orthorhombic TiRuO3 [Imm2], (010) slab, from the bulk band edges
functional: ML-r2SCAN
ionization energy: 5.05 eV

Cs2TaCl6 [Fm-3m], (210) surface, from the bulk band edges
functional: ML-r2SCAN+rVV10
ionization energy: 4.04 eV

tetragonal In2AsP [I-42d], (001) slab, from the bulk band edges
functional: ML-HSE06
ionization energy: 5.06 eV

CsInSb4 [Fdd2], (110) surface, from the bulk band edges
functional: ML-r2SCAN+rVV10
ionization energy: 3.92 eV